1. Zn$_{3}$MgS$_{4}$ [P-43m, no. 215], substitutional Al on the Zn site (Al$_{Zn}$): ML-r2SCAN with HSE06 band edges (remark: further charges may be stable) (+/0) level relative to the valence band maximum 3.53 eV
2. Pm-3m NdCd(110) on P63/mmc InGaO3(11-20): ML-r2SCAN+rVV10 with HSE06 band edges (remark: this method failed a lab check; 4f levels left out) Φ$_{Bn}$ -0.21 eV
3. GaP [P6$_{3}$mc, no. 186], substitutional Ru on the Ga site (Ru$_{Ga}$): an ML model of the study of a defect (r2SCAN, against HSE06's band edges) (remark: further charges may be stable) defect formation energy for a midgap Fermi level, minimized over the allowed atomic chemical potentials 2.45 eV
4. interface of AlP with Al$_{0.375}$Ga$_{0.625}$As$_{0.25}$P$_{0.75}$ on a (001) GaAs substrate: ML-HSE06+SOC (remark: this method failed a lab check) conduction band lineup (Al$_{0.375}$Ga$_{0.625}$As$_{0.25}$P$_{0.75}$ measured from AlP) 0.37 eV
5. In$_{6}$Ge$_{2}$Sb$_{3}$P$_{7}$ [P-1, no. 2], vacant P site (Va$_{P}$): ML-r2SCAN+rVV10 with HSE06 band edges (remark: further charges may be stable) (+/0) level relative to the valence band maximum 0.43 eV
6. PtCa$_{2}$O$_{4}$ [P2$_{1}$/c, no. 14]: ML-r2SCAN, quasi-harmonic to first order direction-averaged linear expansion coefficient α$_{L}$(300 K) computed with the r2SCAN functional 9.1 ×10⁻⁶ K⁻¹
7. Pm-3m NiAl(110) on a Pmna PdP$_{2}$O$_{6}$(210) substrate: ML-r2SCAN+rVV10 with HSE06 band edges (remark: this method failed a lab check) Φ$_{Bn}$ 2.44 eV
8. amorphous Al$_{2}$O$_{3}$–crystalline Ta$_{3}$TiN$_{4}$ interface: ML-r2SCAN (remark: a learned potential made the glass; this method failed a lab check) Φ$_{m}$,eff 5.08 eV
9. Sr2GaPdTe5 [Cmc21]: ML-HSE06 predicted electronic band gap 0.00 eV
10. MoGa$_{22}$N$_{12}$O$_{11}$ [R3, no. 146]: ML-r2SCAN K$_{0}$ 146 GPa
11. Nb3Si5 [Fdd2]: ML-r2SCAN intrinsic resistivity at 300 K 57 μΩ-cm
12. 2L-LuOBr: ML-r2SCAN+rVV10 (remark: this method failed a lab check) interlayer separation energy 0.272 J m-2